However they are worded, all statements below give machine-learned estimates of the named method's results, not calculations or measurements. Some random noise has been added.

The predicted energy of segregation (dopant at the optimal interface site minus dopant in the semiconductor) for one Cr atom in an interstitial position at the interface of amorphous Ta0.6Si0.4O2.3 on Si(001) (remark: an idealized interface; a learned potential made the glass), using surrogate r2SCAN, is 0.3 eV.
Density functional theory with surrogate r2SCAN puts the relaxed work of separation (impurity left on the energetically preferred surface) for the NiAl(110)/N-ended TaN(10-12) (tungsten carbide structure) interface after the addition of 8.0e14 O atoms per square centimetre (remark: not checked against measurements) at 1.2 J/m².
For reference, the surrogate r2SCAN work of separation after relaxation for W(110) on CaZrO3(001) (orthorhombic perovskite structure) with F impurities at 3.3e14 cm⁻² trapped beneath the film (remark: not checked against measurements) is about 1.7 J/m2.
With exchange and correlation described by surrogate HSE06, the pair stabilization energy (energy saved by combining two neutral defects into a neutral complex) for Pt at an interstitial site and the B_i defect on neighbouring sites in silicon is 1.43 eV.
Surrogate HSE06 predicts the defect-pair binding energy for Zr occupying one Ge site adjacent to one C atom in an interstitial position in SiGe, ordered as zinc blende (the real alloy is random) (remark: all defects neutral) to be about 2.5 eV.
For SiGe with an extra Fe atom between lattice sites sitting right next to an extra Ta atom between lattice sites (remark: all defects neutral), the surrogate HSE06 defect-defect binding energy is about 1.1 eV.
The surrogate HSE06 value of the binding energy of the added interstitial for an interstitial Zn atom held at a single In2V defect in Ge (Fd-3m) (remark: all defects neutral) is 3.21 eV.
For a defect pair in SiGe, ordered as zinc blende (the real alloy is random) with the Sc_i defect next to Be occupying one Ge site, surrogate HSE06 gives the binding energy (energy released when two neutral defects form a neutral pair) as 2.0 eV.
The dopant segregation energy (best interface site relative to the semiconductor interior, negative if the interface is preferred) for the P_Si substitutional defect placed at the WNi4 (relaxed from COD 1523560)-on-Si(111) interface (remark: an idealized interface), according to surrogate r2SCAN, is -1.3 eV.
Property: work of separation; system: the Pt(001)/orthorhombic perovskite-type SrHfO3(001) interface after the addition of C at a dose of 9.6e14 cm^-2 (remark: this method failed a lab check: a work of adhesion's change between two substrates); surrogate r2SCAN+rVV10 value: about 1.5 J/m².
Here the pairwise binding energy for a pair of adjacent defects in InGaAs2 (P-4m2) comprising the Ta interstitial and substitutional Cd on the Ga site (remark: all defects neutral) is given by surrogate HSE06 as 1.8 eV.
The surrogate r2SCAN+rVV10 number for the relaxed film-substrate work of separation of an interface holding Mn at a coverage of 0.39 ML between NiAl(110) and MnP-type NiSi(111) (remark: this method has passed no lab check, and failed one on pairs that react) is about 3.38 J/m2.
Property: neutral-state binding energy; system: one Ca atom in place of a host Si atom immediately neighbouring Cr at an interstitial site in SiGe (F-43m); surrogate HSE06 value: about 2.0 eV.
When ZrN(001) (rock salt structure) covered first with 1/2 ML of C and then with W(110) (remark: this method has passed no lab check, and failed one on pairs that react) is treated with surrogate r2SCAN+rVV10, the relaxed interfacial work of separation is 3.6 J/m².
System: the Gd3Si5/Si(110) interface with substitutional B (remark: an idealized interface); functional: surrogate r2SCAN; bulk-to-interface transfer energy (dopant energy at the best interface site minus that in the semiconductor): about -1.4 eV.
Note that the surrogate r2SCAN relaxed adhesion energy (work per area to split the interface, minimized over which surface keeps the impurity) for In(101) on rock salt-type VN(001) with Si at an areal density of 14.2 nm^-2 trapped beneath the film (remark: not checked against measurements) is 0.6 J/m2.
Entry for SiGe, ordered as zinc blende (the real alloy is random) with the W interstitial sitting right next to the Nb_Ge substitutional defect: surrogate HSE06 binding energy (separated minus paired, all defects neutral) = 1.7 eV.
